Formula & Space group & Functional & Zero-point energy [meV per atom] \\
\hline
magnesium calcium oxide (MgCa$_4$O$_5$) & C2/m, monoclinic & ML-r2SCAN meta-GGA & 56.6 \\
ordered Al$_{1.5}$Ga$_{0.5}$GeO$_5$ & C2, monoclinic & ML-r2SCAN meta-GGA & 85 \\
lead ruthenium oxide (Pb$_2$Ru$_2$O$_7$) & Ima2, orthorhombic & ML-r2SCAN meta-GGA & 57.5 \\
SrHgGeTe$_4$ & Ama2, orthorhombic & ML-r2SCAN+rVV10 & 18.6 \\
magnesium manganese fluoride (MgMnF$_6$) & P$\bar{3}$1c, trigonal & ML-r2SCAN+U & 63.8 \\
Nb3CuSiPPd9 & Pm & ML-r2SCAN meta-GGA & 31.0 \\
lutetium titanium oxide (Lu$_4$Ti$_3$O$_{12}$) & P$\bar{1}$, triclinic & ML-r2SCAN meta-GGA & 66.6 \\
strontium gallium oxide (Sr$_2$Ga$_2$O$_5$) & Ima2, orthorhombic & ML-r2SCAN meta-GGA & 57.4 \\